Output of a DFT surrogate for possibly hypothetical materials (not calculations)

* Al3BiO6 (C2/m, monoclinic): ML-r2SCAN predicted band gap 3.60 eV
* Zn16PbC7O32 (Cc, monoclinic): ML-r2SCANh predicted band gap 2.88 eV
* PbIn2N (P63/mmc, hexagonal): ML-r2SCAN predicted band gap 0.00 eV
* SnPd4Sc (C2/m, monoclinic): ML-r2SCAN predicted band gap 0.00 eV